Machine-learning estimates, not calculations

## cubic Y2O3 (Ia-3, cubic), Ti_Y-Ge_Y pair
ML-DFT-HSE06 results
binding energy (positive if they attract) (Ge_Y(-1) + Ti_Y(0) → Ge_Y–Ti_Y(-1)): 0.38 eV

## bixbyite In2O3 (Ia-3, cubic), Ta_In-Mo_In pair
estimated DFT-HSE06 results
binding energy (positive if they attract) (Fermi level at the conduction band's bottom): -0.57 eV

## hexagonal GaN, Sc_Ga-Mo_Ga pair
ML-predicted DFT-HSE06 results
remark: shallow levels aren't counted
transition level above valence band (+3/+2): 0.81 eV

## rock salt TaC, V_C-mediated Mo_C diffusion
ML-estimated DFT-r2SCAN results
migration barrier: 4.15 eV

## zinc blende ZnS (F-43m, cubic), Cu_i-I_S pair
estimated DFT-HSE06 results
binding energy (positive if they attract) (between neutral defects): 1.46 eV

## LiTaO3 (R3c), Pt migration by the interstitial mechanism, rhombohedral, charge 0
ML-DFT-HSE06 results
migration barrier: 1.24 eV

## InGaZnO4 (P2/m, monoclinic), Re_Zn-La_Ga pair, ordered arrangement of the alloy atoms
estimated DFT-HSE06 results
remark: shallow levels aren't counted
transition level above valence band (+2/+1): 2.61 eV

## rutile GeO2, Ca_Ge-Al_Ge pair
surrogate DFT-HSE06 results
remark: shallow levels aren't counted
transition level above valence band (0/-1): 0.79 eV

## 3C-SiC, N_i-H_i pair
surrogate DFT-HSE06 results
binding energy (positive if they attract) (H_i(+1) + N_i(-1) → H_i–N_i(0)): 3.06 eV

## tetragonal SrTiO3 (I4/mcm), Fe on Ti's site next to Y on Sr's site
ML-predicted DFT-HSE06 results
remark: shallow levels aren't counted
transition level above valence band (0/-1): 3.08 eV

## β-Ga2O3 (C2/m), Ti on Ga's site next to interstitial Cu
surrogate DFT-HSE06 results
remark: shallow levels aren't counted
transition level above valence band (+1/-1): 4.11 eV

## zinc blende ZnTe, interstitial molybdenum (Mo_i) diffusion, doubly positive
ML-DFT-r2SCAN results
migration barrier: 1.04 eV